Hf2AuMn (P4/mmm)
functional: ML-r2SCAN
states at the Fermi level: 0.608 per eV per atom

MgPt$_{3}$B$_{2}$ (P6/mmm, hexagonal)
functional: ML-r2SCAN
states at the Fermi level: 0.195 per eV per atom

TiAgHg3Ge4Mo (C2/m)
functional: ML-r2SCAN
states at the Fermi level: 0.423 per eV per atom

Nb$_{2}$CSe$_{2}$ (P$\bar{3}$m1, trigonal)
functional: ML-r2SCAN
states at the Fermi level: 0.191 per eV per atom

Ba2SrGaO (P4/mmm)
functional: ML-r²SCAN+rVV10
states at the Fermi level: 0.396 per eV per atom

In$_{3}$Ru$_{2}$Ga$_{4}$ (C2/m, monoclinic)
functional: ML-r2SCAN
states at the Fermi level: 0.349 per eV per atom

Ir$_{4}$Sn$_{7}$Ge (P$\bar{4}$3m, cubic)
functional: ML-r2SCAN
states at the Fermi level: 0.457 per eV per atom

Rh4Y (I4/m)
functional: ML-r2SCAN
states at the Fermi level: 0.96 per eV per atom

Sc7C2Sb3 (Cmmm)
functional: ML-r2SCAN
states at the Fermi level: 0.537 per eV per atom

ScNb$_{4}$C$_{8}$ (P2$_{1}$, monoclinic)
functional: ML-r²SCAN+rVV10
states at the Fermi level: 0.255 per eV per atom

Mg$_{3}$Ni$_{2}$In$_{2}$ (R$\bar{3}$m, rhombohedral)
functional: ML-r2SCAN
states at the Fermi level: 0.334 per eV per atom

Sc$_{6}$PdIr$_{5}$ (Cmmm, orthorhombic)
functional: ML-r2SCAN
states at the Fermi level: 0.349 per eV per atom

La$_{4}$Pt$_{9}$Al$_{24}$ (P$\bar{1}$, triclinic)
functional: ML-r2SCAN
states at the Fermi level: 0.194 per eV per atom

HfInGa2 (P4/mmm)
functional: ML-r2SCAN
states at the Fermi level: 0.388 per eV per atom

MoW5B2 (Pna21)
functional: ML-r2SCAN
states at the Fermi level: 0.403 per eV per atom

TaIn4Ga4RhAu2 (Fm-3m)
functional: ML-r2SCAN
states at the Fermi level: 0.357 per eV per atom

Pd$_{4}$Au$_{4}$Zn (I4/mmm, tetragonal)
functional: ML-r2SCAN
states at the Fermi level: 0.346 per eV per atom

IrC (Cmcm)
functional: ML-r2SCAN
states at the Fermi level: 0.243 per eV per atom

Sc$_{6}$Ru$_{5}$Au (Immm, orthorhombic)
functional: ML-r2SCAN
states at the Fermi level: 0.478 per eV per atom

Al$_{16}$Si$_{2}$Ni$_{2}$Ir$_{2}$Pd$_{5}$ (Pm, monoclinic)
functional: ML-r2SCAN
states at the Fermi level: 0.277 per eV per atom

Ba$_{2}$AuGe$_{3}$ (Fmmm, orthorhombic)
functional: ML-r2SCAN
states at the Fermi level: 0.161 per eV per atom

Li3Nb2CuBP4 (Cm)
functional: ML-r2SCAN
states at the Fermi level: 0.238 per eV per atom

TiPdIn (P$\bar{6}$2m, hexagonal)
functional: ML-r2SCAN
states at the Fermi level: 0.360 per eV per atom

Nb$_{2}$ZnNi$_{9}$ (P4/mmm, tetragonal)
functional: ML-r2SCAN
states at the Fermi level: 0.158 per eV per atom